Machine-learning estimates, not calculations

formula & method & remark & work of separation [J/m²] \\
\hline
orthorhombic LaGaO$_{3}$ (100) with a cubic HfW$_{2}$ (110) overlayer & ML-predicted r²SCAN+rVV10 & this method failed a lab check: work of separation & 3.17 \\
Fm-3m Pt(111) on R-3m BaNiF6(11-20) & ML-predicted r²SCAN+rVV10 & this method failed a lab check: work of separation & 1.02 \\